Within ML-r2SCAN meta-GGA, AlSrNaH6 [P-1] is found to have a bulk modulus of 34.4 GPa.